# Surrogate-model predictions

Task: estimate the ML-r²SCAN+rVV10 result for amorphous Zn64Ga23Sn13 oxide (remark: a learned potential made the glass).
Answer: mass per unit volume 5.69 g cm⁻³

Task: estimate the ML-r²SCAN result for tetragonal In6Ti12Zr6BaO2 (101) (I4mm, no. 107).
Answer: specific surface energy 1.45 J m-2